Values estimated by a neural network (not calculations).

ML-r2SCAN run on ZrGe2 on CdTe(001) finished: interfacial energy γ = 0.19 J/m²
ML-r2SCAN run on Sb/CdS(0001) interface finished: interfacial energy γ = 0.50 J/m²
ML-r2SCAN run on TaNi3/ZnS(001) interface finished: interfacial energy γ = 1.28 J/m²
ML-r2SCAN run on TiGa3/CdTe(001) interface finished: interfacial energy γ = 0.94 J/m²
ML-r2SCAN run on HfGe2/N-terminated diamond(111) interface finished: interfacial energy γ = 3.69 J/m²
ML-r2SCAN run on Au5Sn on ZnTe(110) finished: interfacial energy γ = 0.41 J/m²
ML-r2SCAN run on ErSi/GaN(000-1) interface finished: interfacial energy γ = 0.44 J/m²
ML-r2SCAN run on ErPt3/SiGe(001) interface finished: interfacial energy γ = -0.16 J/m²
ML-r2SCAN run on ScGa/Ge(111) interface finished: interfacial energy γ = -0.18 J/m²
ML-r2SCAN run on PdSn3/Ge(111) interface finished: interfacial energy γ = 0.50 J/m²
ML-r2SCAN run on YZn/H-terminated diamond(110) interface finished: interfacial energy γ = 0.14 J/m²
ML-r2SCAN run on Lu5Si3/Si(110) interface, with Pt segregated at the interface finished: interfacial energy γ = 0.04 J/m²
ML-r2SCAN run on LaRh2/Si(001) interface, with Y segregated at the interface finished: interfacial energy γ = -0.98 J/m²
ML-r2SCAN run on BeCu/InAlAs2(110) interface finished: interfacial energy γ = 1.28 J/m²
ML-r2SCAN run on VPd2/diamond(001) interface finished: interfacial energy γ = 3.89 J/m²
ML-r2SCAN run on Ti5Sn3 on InP(110) finished: interfacial energy γ = -0.38 J/m²